Machine-learning estimates, not calculations

Ta2GaC(0001) [P63/mmc]/Ba3SnO(110) [Pm-3m] stack by surrogate r2SCAN+rVV10 => ideal work of separation (W_sep) 1.48 J/m²
W2C(111) [Pbcn]/V3S(101) [I-42m] stack by surrogate r2SCAN+rVV10 => ideal work of separation (W_sep) 4.51 J/m²
NiB(110) [Cmcm]/Li(110) [Im-3m] stack by surrogate r2SCAN+rVV10 => ideal work of separation (W_sep) 2.84 J/m²
W(111) [Im-3m]/YSi2(001) [I41/amd] stack by surrogate r2SCAN+rVV10 => ideal work of separation (W_sep) 4.27 J/m²
AlN(0001)A [P63mc]/CaMg2N2(0001) [P-3m1] stack by surrogate r2SCAN+rVV10 => ideal work of separation (W_sep) 2.18 J/m²
LaTe(100) [Fm-3m]/PtSe2(0001) [P-3m1] stack by surrogate r2SCAN+rVV10 => ideal work of separation (W_sep) 1.24 J/m²
P63/mmc AlTi4N3(0001) on P6222 NbGe2(10-10) by surrogate r2SCAN+rVV10 => ideal work of separation (W_sep) 3.98 J/m²
Im-3m Nb(110) on C2/m MgV2O6(10-1) by surrogate r2SCAN+rVV10 (remark: this method failed a lab check: work of separation) => ideal work of separation (W_sep) 3.13 J/m²